Estimated by a model fitted to DFT

* zinc-blende GaAs, Ta occupying one Ga site as a nearest neighbour of Sn substituting for Ga: surrogate HSE06 (remark: shallow levels aren't counted) +3/+2 thermodynamic level (from VBM) 0.32 eV
* MgO (Fm-3m), Ga_Mg-Cl_i pair: surrogate HSE06 binding energy (Fermi level at the valence band's top) -0.29 eV
* 4H-SiC, interstitial O atom directly beside the Pt-on-C substitution: ML-predicted HSE06 energy gain upon Pt_C(+1) + O_i(0) → Pt_C–O_i(+1) 1.43 eV
* monoclinic ZrO2 (P21/c), nearest-neighbor pair of Y on the Zr site and a Sb_Zr substitution: ML-predicted HSE06 (remark: shallow levels aren't counted) (+1/0) level measured from the valence band maximum 0.41 eV
* rhombohedral LaAlO3 (R-3c), complex of tantalum substituting for aluminum and an extra, interstitial hydrogen atom: ML-predicted HSE06 fixed-charge binding energy for Ta_Al(+1) + H_i(-1) → Ta_Al–H_i(0) 0.99 eV
* zinc-blende SiGe, vacancy of Ge next to interstitial Fe, an ordered alloy: ML-predicted HSE06 fixed-charge binding energy for v_Ge(0) + Fe_i(+1) → v_Ge–Fe_i(+1) 1.41 eV
* tetragonal SrTiO3 (I4/mcm), Be occupying one Sr site and C occupying one Sr site on neighbouring sites: ML-estimated HSE06 (remark: shallow levels aren't counted) +5/+4 level relative to the VBM 0.28 eV
* wurtzite GaN, V_Ga-N_i pair: surrogate HSE06 binding energy (positive if they attract) (v_Ga(-1) + N_i(+1) → v_Ga–N_i(0)) 4.23 eV
* bulk hexagonal BN, interstitial Cu paired with a Cu atom at an interstitial site: ML-HSE06 binding energy (positive if they attract) (Cu_i(0) + Cu_i(+1) → Cu_i–Cu_i(+1)) 0.79 eV
* Hf0.5Zr0.5O2 in hafnia's polar orthorhombic form, with Hf and Zr in alternate (001) planes, scandium in place of one hafnium atom next to a vacancy on the zirconium site: ML-predicted HSE06 neutral-state association energy 0.74 eV
* silicon, C_Si-Mn_i pair: estimated HSE06 E_B (neutral) 0.19 eV
* alpha-Al2O3 (R-3c), nearest-neighbour pair of the Cu_i defect and Cd substituting for Al: ML-estimated HSE06 complex binding energy with E_F at mid-gap 0.69 eV
* bixbyite In2O3, single Ca atom replacing In directly beside a vacant In site: ML-predicted HSE06 complex binding energy, Ca_In(0) + v_In(+1) → Ca_In–v_In(+1) 1.57 eV
* CuAu-I ordered InGaAs2 (P-4m2), Cl interstitial immediately neighbouring the In-on-Ga substitution, an ordered alloy: ML-HSE06 charge-neutral pair binding energy 0.19 eV
* zircon (ZrSiO4), C_O-Li_Zr pair: surrogate HSE06 binding energy (positive if they attract) (C_O(0) + Li_Zr(-3) → C_O–Li_Zr(-3)) 0.25 eV
* β-Ga2O3 (C2/m), C at a site normally held by Ga as a nearest neighbour of the Na interstitial: ML-HSE06 (remark: shallow levels aren't counted) thermodynamic charge transition level (+3/+2) from the valence band 0.09 eV
* crystalline InGaZnO4, with Ga and Zn ordered in rows, first-neighbour pair formed by Zr on the In sublattice and substitutional W on the In site: surrogate HSE06 (remark: shallow levels aren't counted) transition level below conduction band (+3/+2) 0.61 eV
* zinc-blende GaP, complex of Ti at a Ga site and an extra, interstitial H atom: ML-predicted HSE06 fixed-charge binding energy for Ti_Ga(0) + H_i(+1) → Ti_Ga–H_i(+1) 0.4 eV
* α-quartz SiO2 (P3221), C on O's site next to interstitial Li: estimated HSE06 pair binding energy for a Fermi level at the valence band's top -1.64 eV
* zinc-blende ZnTe, Ga atom at an interstitial site carrying total charge +1: ML-estimated r2SCAN rate-limiting migration barrier 0.82 eV
* diamond-cubic Ge (Fd-3m), extra, interstitial F atom beside an extra, interstitial Co atom: surrogate HSE06 binding energy with the Fermi level at mid-gap 0.52 eV
* cubic Y2O3 (Ia-3), extra, interstitial O atom beside interstitial Fe: surrogate HSE06 binding energy in the neutral charge state 3.48 eV
* rutile GeO2, As_Ge-Li_Ge pair: ML-predicted HSE06 (remark: shallow levels aren't counted) thermodynamic 0/-1 level above the valence band 1.08 eV
* β-Si3N4, Na_Si-N_i complex: ML-HSE06 pair binding energy (Na_Si(-1) + N_i(+1) → Na_Si–N_i(0)) 2.88 eV